{"compound": "amorphous GeSiTeSe (atomic ratio Ge:Si:Te:Se = 5:14:67:14)", "method": "ML-r²SCAN+D3", "remark": "a learned potential made the glass", "formation energy [eV/atom]": -0.01}
{"compound": "CoZn2 intermetallic", "space_group": "No. 139", "system": "(103) face", "method": "ML-r²SCAN", "surface energy [J/m²]": 1.37}
{"compound": "amorphous Si–Y–Al–O (27.9 at.% Si, 3.8 at.% Y, 2.8 at.% Al and 65.6 at.% O)", "method": "ML-r²SCAN", "remark": "a learned potential made the glass", "estimated gap with tail states [eV]": 4.89}
{"compound": "Y3Nb4FeC8 (yttrium niobium iron carbide)", "space_group": "No. 166", "method": "ML-GGA-PBEsol", "bulk modulus [GPa]": 229}
{"compound": "Ce4US10", "space_group": "I4/m", "system": "at 300 K", "method": "ML-r²SCAN", "isotopically pure lattice thermal conductivity [W/(m K)]": 3.6}
{"compound": "CuAlScY3S8", "space_group": "No. 69", "system": "Vac_Y center, in the growth that favours it most", "method": "ML-r²SCAN+rVV10 with HSE06 band edges", "remark": "further charges may be stable", "formation energy with Fermi level in mid gap [eV]": 1.87}
{"compound": "GeO2", "space_group": "No. 136", "system": "Al_Ge center", "method": "ML-HSE", "remark": "further charges may be stable", "transition level above valence band (0/-1) [eV]": 0.27}
{"compound": "YBaTe2F", "space_group": "No. 123", "method": "ML-r²SCAN+rVV10", "bulk modulus [GPa]": 51.6}
{"compound": "ZnS (zinc sulfide)", "space_group": "No. 160", "system": "Zn_i center", "method": "ML-DD-RSH-CAM", "remark": "further charges may be stable", "transition level above valence band (+1/0) [eV]": 3.04}
{"compound": "TiGe2O6", "space_group": "No. 12", "method": "ML-r²SCAN+U, with HSE06's ε∞", "static dielectric constant": 22.1}
{"compound": "Mo3Hg3Zn6Mg6Se15S7", "space_group": "No. 156", "method": "ML-r²SCAN+rVV10", "hole mass [m_e]": 1.66}
{"compound": "Sn2NiFe2Ga2MgO12", "space_group": "No. 146", "method": "ML-r²SCAN+U", "hole mass [m_e]": 6.3}